Machine-learning estimates, not calculations

We ran ML-predicted r2SCAN+rVV10 on the Hf5Ge3 (0001)/Ni2Ge (100) interface and found that its work per unit area to separate the interface into two free surfaces is 3.83 J m-2.
We ran ML-predicted r2SCAN+rVV10 on a film of Pd (111) on Ta-terminated tungsten carbide-type TaN (10−11) (remark: this method has passed no lab check, and failed one on pairs that react) and found that its reversible work per unit area to separate the interface into two free surfaces is 5 J m-2.